Task: estimate the ML-r2SCAN+rVV10 result for BaMg₂Sb₂ in P3̄m1, No. 164.
Answer: vibrational free energy (298 K) -38 meV/atom

Task: estimate the ML-r2SCAN meta-GGA result for Sr2ZrIrRhS5 in P-1.
Answer: vibrational free energy (298 K) -15 meV/atom

Q: What does ML-r2SCAN meta-GGA give for Cu₂B₂SeS₃ in C2, No. 5?
A: The vibrational free energy (298 K) is 27 meV/atom.

Q: What does ML-r2SCAN meta-GGA give for LiEr₂AgTe₄O₁₆ in P3, No. 143?
A: The vibrational free energy (298 K) is 40 meV/atom.

Q: What does ML-r2SCAN+rVV10 give for CdI2-type manganese(II) iodide?
A: The vibrational free energy (298 K) is -67 meV/atom.

Q: What does ML-r2SCAN+rVV10 give for ZnScAlTe₄ in I4̄, No. 82?
A: The vibrational free energy (298 K) is -46 meV/atom.

Q: What does ML-r2SCAN meta-GGA give for K₃LiGeO₄ in P2₁/c, No. 14?
A: The vibrational free energy (298 K) is 17 meV/atom.

Q: What does ML-r2SCAN meta-GGA give for PtAuIn in P6₃mc, No. 186?
A: The vibrational free energy (298 K) is -68 meV/atom.

Task: estimate the ML-r2SCAN meta-GGA result for Hf3P4 in P-43m.
Answer: vibrational free energy (298 K) -4 meV/atom

Task: estimate the ML-r2SCAN+U result for Mg₄Fe₄Mo₂O₁₅ in R3̄m, No. 166.
Answer: vibrational free energy (298 K) 48 meV/atom

Task: estimate the ML-r2SCAN meta-GGA result for CaCd₃O₄ in Cm, No. 8.
Answer: vibrational free energy (298 K) 6 meV/atom

Task: estimate the ML-r2SCAN meta-GGA result for EuMnPF in P4/nmm, No. 129.
Answer: vibrational free energy (298 K) -9 meV/atom